Estimated by a model fitted to DFT

carborundum [F-43m], Ru hopping between interstitial positions, 3C, 4+ charge state; ML-estimated HSE06; migration barrier 3.44 eV